Estimates, from a fitted model

Each compound, then its ML-estimated forbidden gap [eV]
LaBa<sub>3</sub>MnS<sub>6</sub>: 2.12
Fe<sub>0.08</sub>Rh<sub>1.92</sub>O<sub>3</sub>: 1.50
CsSc<sub>3</sub>P<sub>2</sub>S<sub>10</sub>: 2.41
Bi0.37Sb1.63Se2.73S0.27: 1.01
monoclinic KEuGeO<sub>4</sub> (No. 4): 3.17
RbEuTeSe: 1.20
Li<sub>2</sub>ZnCrS<sub>4</sub>: 1.81
Rb<sub>3</sub>BeH<sub>5</sub>: 4.64
Al<sub>0.74</sub>In<sub>0.26</sub>As: 2.08
Cu<sub>2</sub>ZnSn<sub>0.14</sub>Ge<sub>0.86</sub>S<sub>4</sub>: 2.02
Cs3W3NO13: 3.28
NaBr<sub>0.99</sub>Cl<sub>0.01</sub>: 7.01
Rb<sub>2</sub>CdF<sub>4</sub>: 6.64
Se<sub>0.48</sub>Te<sub>0.52</sub>: 0.94
Cd<sub>0.9</sub>Zn<sub>0.1</sub>P<sub>4</sub>: 1.13
ZrAlPO<sub>6</sub>: 6.13